Rough figures, taken from calculations and perturbed at random

Formula & Space group & Case & Method & Remark & Result \\
\hline
rutile TiO2 & P42/mnm & F on O's site next to a vacancy of O & approximate HSE06 & sensitive to the host's soft mode; F_O–v_O(+3) may not be converged & association energy ((F_O-V_O) (q = +3) formed from F_O (q = +1) + V_O (q = +2), > 0 is attractive) 0.21 eV \\
monoclinic HfO₂ & P2₁/c & S-O pair (S_O–Oᵢ) & approximate HSE06 & S_O–O_i(+4) has rearranged away from the named sites & association energy ((S_O-Oᵢ) (q = +4) formed from S_O (q = +4) + Oᵢ (q = 0), > 0 is attractive) 3.45 eV \\
ZnSe & - & Al-In pair (Al_Zn–In_Zn) & approximate HSE06 & - & association energy (neutral defects, > 0 is attractive) 0.56 eV \\
GaAs & - & In-Si pair (In_Ga–Si_As) & approximate HSE06 & - & association energy ((In_Ga-Si_As) (q = -1) formed from In_Ga (q = 0) + Si_As (q = -1), > 0 is attractive) -0.04 eV \\
2H-WSe₂ & - & Ta-vacancy pair (Ta_W–V_W) & approximate HSE06 & - & association energy ((Ta_W-V_W) (q = 0) formed from Ta_W (q = -1) + V_W (q = 0) + h⁺, > 0 is attractive) 0.75 eV \\
tetragonal SrTiO3 & I4/mcm & vacancy of O next to interstitial H & approximate HSE06 & sensitive to the host's soft mode; the perfect host can distort, which the reference lacks & association energy ((V_O-Hᵢ) (q = +3) formed from V_O (q = +2) + Hᵢ (q = +1), > 0 is attractive) -0.12 eV \\
monoclinic ZrO₂ & - & Sc-vacancy pair (Sc_Zr–V_O) & approximate HSE06 & - & association energy ((Sc_Zr-V_O) (q = +2) formed from Sc_Zr (q = 0) + V_O (q = +2), > 0 is attractive) 0.38 eV \\
GaN & - & P-N pair (P_N–Nᵢ) & approximate HSE06 & P_N–N_i(+3) has rearranged away from the named sites & charge-state transition level (+3/+1) referenced to the VBM 1.92 eV \\
beta-Ga2O3 & C2/m & vacancy of Ga next to interstitial H & approximate HSE06 & the host may rearrange around v_Ga–H_i(+1); v_Ga–H_i can rearrange into a lower defect & charge-state transition level (+1/-1) under the CBM 2.25 eV \\
Ge & - & N-N pair (N_Ge–N_Ge) & approximate HSE06 & - & association energy (Fermi energy at the valence band edge, > 0 is attractive) 1.51 eV \\
HfZrO₄ & Pc & W-O pair (W_Hf–Oᵢ), ordered alloy structure & approximate HSE06 & - & association energy ((W_Hf-Oᵢ) (q = 0) formed from W_Hf (q = +2) + Oᵢ (q = -2), > 0 is attractive) 0.7 eV \\
hexagonal La2O3 & P-3m1 & N on O's site next to a vacancy of O & approximate HSE06 & N_O–v_O(+7) has rearranged away from the named sites; N_O–v_O(+7) may not be converged; the host may rearrange around N_O(+5); N_O(+5) may not be converged; a level of N_O–v_O may be missing & association energy ((N_O-V_O) (q = +7) formed from N_O (q = +5) + V_O (q = +2), > 0 is attractive) -0.91 eV \\